Compound & Symmetry & System & Method & Remark & Result \\
\hline
Cu3Zn3Se2O12 & Ia-3d & Se on Zn's site, in the growth that favours it most & ML-r²SCAN with HSE06 band edges & further charges may be stable & ΔH$_{f}$ (E$_{F}$ = E$_{VBM}$ + E$_{g}$/2) 1.84 eV \\
SrCaZnP2 & Cmc21 & interstitial H, in the growth that favours it most & ML-r²SCAN with HSE06 band edges & further charges may be stable & ΔH$_{f}$ (E$_{F}$ = E$_{VBM}$ + E$_{g}$/2) 1.16 eV \\
HgIn$_{4}$As$_{4}$Se & R3m, No. 160 & Ge atom occupying an As lattice site (Ge$_\text{As}$), in the growth that favours it most & ML-r²SCAN+rVV10 with HSE06 band edges & further charges may be stable & ΔH$_{f}$ (E$_{F}$ = E$_{VBM}$ + E$_{g}$/2) 1.04 eV \\
CuSi$_{2}$P$_{3}$ & Cc, No. 9 & Fe atom occupying a Cu lattice site (Fe$_\text{Cu}$), in the growth that favours it most & ML-r²SCAN with HSE06 band edges & further charges may be stable & ΔH$_{f}$ (E$_{F}$ = E$_{VBM}$ + E$_{g}$/2) 1.27 eV \\
indium tellurate (In$_{2}$TeO$_{6}$) & P321, No. 150 & Re atom occupying an In lattice site (Re$_\text{In}$), in the growth that favours it most & ML-r²SCAN with HSE06 band edges & further charges may be stable & ΔH$_{f}$ (E$_{F}$ = E$_{VBM}$ + E$_{g}$/2) -0.77 eV \\
cadmium sulphide (CdS) & P6$_{3}$mc, No. 186 & F atom occupying a S lattice site (F$_\text{S}$), in the growth that favours it most & ML-r²SCAN+rVV10 with HSE06 band edges & further charges may be stable & ΔH$_{f}$ (E$_{F}$ = E$_{VBM}$ + E$_{g}$/2) 0.52 eV \\
IrSbS & Pbca, No. 61 & O atom occupying a S lattice site (O$_\text{S}$), in the growth that favours it most & ML-r²SCAN with HSE06 band edges & further charges may be stable & ΔH$_{f}$ (E$_{F}$ = E$_{VBM}$ + E$_{g}$/2) 1.30 eV \\
SrMg$_{2}$S$_{3}$ & P$\bar{3}$m1, No. 164 & Li atom occupying a Mg lattice site (Li$_\text{Mg}$), in the growth that favours it most & ML-r²SCAN with HSE06 band edges & further charges may be stable & ΔH$_{f}$ (E$_{F}$ = E$_{VBM}$ + E$_{g}$/2) -0.40 eV \\
cadmium diphosphide (CdP$_{2}$) & P4$_{3}$2$_{1}$2, No. 96 & Ag interstitial (Ag$_\text{i}$) & an ML model of the study of a defect (r²SCAN, against HSE06's band edges) & further charges may be stable & defect formation energy at mid-gap under the most favorable growth conditions 1.37 eV \\
yttrium gallium garnet (Y$_{3}$Ga$_{5}$O$_{12}$) & Ia$\bar{3}$d, No. 230 & Mg interstitial (Mg$_\text{i}$) & an ML model of the study of a defect (r²SCAN, against HSE06's band edges) & further charges may be stable & defect formation energy at mid-gap under the most favorable growth conditions 1.72 eV \\
NaAg$_{2}$Al$_{3}$Sb$_{2}$Te$_{2}$Cl$_{2}$ & P$\bar{4}$m2, No. 115 & Te vacancy (V$_\text{Te}$) & an ML model of the study of a defect (r²SCAN+rVV10, against HSE06's band edges) & further charges may be stable & defect formation energy at mid-gap under the most favorable growth conditions 2.07 eV \\
Ca2YAgHg2O6 & P21/m & Er on Ca's site & an ML model of the study of a defect (r²SCAN, against HSE06's band edges) & further charges may be stable & defect formation energy at mid-gap under the most favorable growth conditions 0.92 eV \\
In$_{17}$S$_{21}$Br$_{3}$ & P1, No. 1 & Br vacancy (V$_\text{Br}$), in the growth that favours it most & ML-r²SCAN with HSE06 band edges & further charges may be stable & ΔH$_{f}$ (E$_{F}$ = E$_{VBM}$ + E$_{g}$/2) 0.22 eV \\
MgAl$_{2}$C$_{2}$ & P$\bar{3}$m1, No. 164 & Si atom occupying a C lattice site (Si$_\text{C}$), in the growth that favours it most & ML-r²SCAN with HSE06 band edges & further charges may be stable & ΔH$_{f}$ (E$_{F}$ = E$_{VBM}$ + E$_{g}$/2) 2.96 eV \\
ZnBeP$_{2}$ON$_{4}$ & Cmc2$_{1}$, No. 36 & P vacancy (V$_\text{P}$), in the growth that favours it most & ML-r²SCAN with HSE06 band edges & further charges may be stable & ΔH$_{f}$ (E$_{F}$ = E$_{VBM}$ + E$_{g}$/2) 7.23 eV \\
KZn2(BO3)Br2 & R32 & Zn vacancy, in the growth that favours it most & ML-r²SCAN with HSE06 band edges & further charges may be stable & ΔH$_{f}$ (E$_{F}$ = E$_{VBM}$ + E$_{g}$/2) 2.59 eV \\